Values estimated by a neural network for possibly hypothetical materials.

[ML-r2SCAN] Pd5NiSc6 (No. 71): free-carrier plasma frequency = 5.82 eV
[ML-r2SCAN+rVV10] glassy In–Hf–Sn–Ga–O (13.8 at.% In, 9.8 at.% Hf, 9.1 at.% Sn, 3.6 at.% Ga and 63.8 at.% O) (remark: a learned potential made the glass): mass density = 7.38 g/cc